All values below are estimates from a machine-learned model of what the named method would give, not calculations or measurements. Some random noise has been added.

[ML-r2SCAN+rVV10] The relaxed interfacial work of separation for a layer of Cu(111) on a substrate of TiO2(110) (rutile structure) with N at an areal density of 9.1 nm^-2 sandwiched between them (remark: this method failed a lab check: a work of adhesion's change between two substrates) is 0.33 J/m².
ML-HSE06 predicts the pair binding energy for substitutional In on the Ge site and substitutional Au on neighbouring sites in germanium (remark: all defects neutral) to be 0.59 eV.
Based on ML-HSE06, the pair binding energy (neutral charge states, negative if unbound) for Au substituting for Si directly beside a single As atom replacing Si in SiGe (F-43m) is estimated at about 1.0 eV.
The entry for InP (F-43m) with one Co atom in an interstitial position sitting right next to a single S interstitial records the ML-HSE06 pair dissociation energy (energy needed to split the neutral pair into isolated neutral defects) as 1.7 eV.
In this work, the relaxed work of separation (impurity left on the energetically preferred surface) for the Mo(110)/C-ended ζ-Fe2N-type W2C(110) stack with H at an areal density of 11.3 nm^-2 between the layers (remark: not checked against measurements) at the ML-r2SCAN level is 2.28 J/m².
The value we adopt for the ML-r2SCAN interface segregation energy of one Mo atom in an interstitial position at an interface site in the Ta2AlC/Si(111) stack (remark: an idealized interface) is -2.31 eV.
Modelling Sn(100) in contact with rock salt-type NbC(001) across an interface containing B at 3.6 atoms per nm² (remark: not checked against measurements) with ML-r2SCAN, one finds that the work of separation is 0.9 J/m².
The value we adopt for the ML-HSE06 neutral complex binding energy of a single F atom replacing O and the Al_Si substitutional defect in adjacent positions in the HfSiO4 lattice is about 6.1 eV.
The separation energy per unit area (after relaxation, impurity kept on the side that minimizes the energy) obtained with ML-r2SCAN for an overlayer of Zr(0001) on Sc2O3(110) (bixbyite structure) with 11.7 Ti atoms per square nanometre at the buried interface (remark: not checked against measurements) is 2.3 J/m².
The ML-r2SCAN+rVV10 result for the work of separation of Ti(0001) in contact with rhombohedral trifluoride-type AlF3(10-10) across an interface containing an amount of H equivalent to 1/2 ML (remark: this method failed a lab check: a work of adhesion's change between two substrates) is 1.1 J/m².
